Values estimated by a neural network (not calculations):

Formula	Method	Minimum distance across the interface d$_{min}$ [angstrom]
cubic GeTe(110)/orthorhombic Bi$_2$TeO$_6$(010) stack	ML-r2SCAN+rVV10	1.8
rhombohedral NdAlO$_3$(01$\bar{1}$2)/hexagonal ZnO(11$\bar{2}$0) stack	ML-r2SCAN+rVV10	1.9
cubic ZnS(110)/monoclinic AlGa$_3$N$_4$(010) [wurtzite (11-20)] stack	ML-r2SCAN+rVV10	2.0
tetragonal Si$_3$Ge(112) [diamond structure (110)]/tetragonal ScVO$_4$(101) stack, coincidence cell 3	ML-r2SCAN+rVV10	1.7
hexagonal Al$_5$C$_3$N(0001)/trigonal Ge$_2$Sb$_2$Te$_5$(0001) stack	ML-r2SCAN+rVV10	3.1
tetragonal YSi$_2$(001)/cubic La$_2$O$_3$(110) stack	ML-r2SCAN+rVV10	1.7
orthorhombic PdSe$_2$(001)/D022 NbGa$_3$(101) stack	ML-r2SCAN+rVV10	2.4
fcc Au(100)/tetragonal AgInSe$_2$(110) stack	ML-r2SCAN+rVV10	2.6
α-Ti$_2$Se(010)/orthorhombic Gd$_3$NbO$_7$(010) stack	ML-r2SCAN+rVV10	1.9
orthorhombic MoO$_3$(100)/triclinic HfZrO$_4$(110) [baddeleyite (110)] stack, coincidence cell 3	ML-r2SCAN+rVV10	2.3
tetragonal Hf$_3$Te$_2$(001)/perovskite YScO$_3$(100) stack	ML-r2SCAN+rVV10	3.1
cubic MgAg(100)/monoclinic Ba$_2$ZnO$_3$(001) stack, coincidence cell 3	ML-r2SCAN+rVV10	2.0
ilmenite-type CaSnO$_3$(01$\bar{1}$2)/orthorhombic Na$_3$AgO$_2$(001) stack	ML-r2SCAN+rVV10	2.1
orthorhombic Pd$_3$Te$_2$(010)/rhombohedral Sb(0001) stack	ML-r2SCAN+rVV10	2.6
Fm-3m Ir(110) on F-43m BN(110)	ML-r2SCAN+rVV10	2.0
orthorhombic TcP$_3$(100)/orthorhombic Te$_2$SO$_7$(110) stack	ML-r2SCAN+rVV10	1.7
hexagonal Ho(0001)/hexagonal BeO(11$\bar{2}$0) stack	ML-r2SCAN+rVV10	2.3
C49 ZrSi$_2$(001)/hexagonal WN(10$\bar{1}$0) stack	ML-r2SCAN+rVV10	1.9
tetragonal Rb$_2$CaH$_4$(001)/rhombohedral Ba$_3$Nb$_2$O$_8$(01$\bar{1}$2) stack	ML-r2SCAN+rVV10	2.6
P63/mcm Sc5Si3(10-10) grown on Fm-3m K2PtCl6(110)	ML-r2SCAN+rVV10	2.4
fluorite CaF$_2$(111)/cubic InAs(110) stack	ML-r2SCAN+rVV10	2.3
cubic Mg$_2$Ge(110)/cubic SrTiO$_3$(100) stack	ML-r2SCAN+rVV10	2.0
Fm-3m MnSe(100) on Pnma NaMgF3(010)	ML-r2SCAN+rVV10	2.2
cubic Li$_2$AgSb(110)/hexagonal Li$_3$As(0001) stack	ML-r2SCAN+rVV10	2.5
L10 MnPt(110)/rhombohedral Al$_2$O$_3$(01$\bar{1}$2) stack, coincidence cell 2	ML-r2SCAN+rVV10	2.0
Pnma BaCeO3(001) on P-4m2 InGaSb2(001) [zincblende (100)]	ML-r2SCAN+rVV10	1.9
tetragonal TiAl(001)/tetragonal ZrH$_2$(101) stack	ML-r2SCAN+rVV10	1.9
tetragonal MoSi$_2$(001)/rhombohedral CdCl$_2$(0001) stack	ML-r2SCAN+rVV10	3.3
Fd-3m Si(100) on R3m NiS(11-20)	ML-r2SCAN+rVV10	2.1
cubic PbTe(111)/cubic ScNiBi(110) stack	ML-r2SCAN+rVV10	2.6
trigonal CaI$_2$(0001)/rhombohedral BiAlO$_3$(11$\bar{2}$0) stack	ML-r2SCAN+rVV10	3.2
Fm-3m Li2Te(111) on Pnma TlAgTe(001)	ML-r2SCAN+rVV10	2.7